At the ML-HSE06 level, BaK3Mn4O12 (space group Im-3) shows a predicted Eg of 0.00 eV. At the ML-r2SCAN level, CaLi2SiS4 (space group R-3) shows a compression modulus of 40.7 GPa. At the ML-r2SCAN+rVV10 level, Mo2TaAgS6 (space group P21/c) (remark: without LO-TO splitting) shows a highest phonon wavenumber at q = 0 (without LO–TO splitting) of 438 1/cm. At the ML-r2SCAN with HSE06 band edges level, a Sn substitutional on In in In5Mg8N10I (space group Imma) (remark: further charges may be stable) shows a transition level ε(+1/0) measured from the VBM of 1.85 eV. At the ML-r2SCAN level, amorphous Si73La23Sc4 oxynitride with 13% N (remark: a learned potential made the glass) shows a ΔE_form of -2.86 eV atom⁻¹. At the ML-r2SCAN level, the largely disordered La3Ru–a-HfO2 interface, with 7 O/nm² at the interface (remark: a learned potential made the glass) shows an unrelaxed work of separation of 3.50 J/m². According to an ML model of a learned potential, a-Ge20As40Sb14Te26 has a mass density ρm of 5.28 g/cc. According to an ML model of a learned potential, amorphous 86.5SiO2·9.4MgO·4.2Sc2O3 has a mass density ρm of 2.32 g/cc. At the ML-r2SCAN level, ScPd3 on Si(111), with segregated S shows an interfacial energy of -0.11 J/m². At the ML-r2SCAN+rVV10 level, the AuAl2(111)–1L GeS interface shows an unrelaxed work of separation W_sep of 1.24 J/m². According to ML-r2SCAN, the Ir3Cu–a-ZrO2 interface (remark: a learned potential made the glass; this method failed a lab check) has an effective work function of 4.67 eV. According to ML-r2SCAN+U, NiNb6In2Cl18 (space group R-3) has a predicted Eg of 0.92 eV. At the ML-HSE06 level, HNdCuWO6 (space group P21/m) shows an E_f of -2.09 eV atom⁻¹. At the ML-r2SCAN level, Ta10Si6Pt5 (space group Cccm) shows a predicted Eg of 0.00 eV. According to ML-HSE06, Ti2Os2Lu (space group I4/mmm) has a predicted Eg of 0.00 eV. At the ML-r2SCAN with hybrid band edges level, an a-Ba2Sc2O5/GaN gate stack (remark: a learned potential made the glass; this method failed a lab check) shows a CBO (Ba2Sc2O5 − GaN) of 1.55 eV.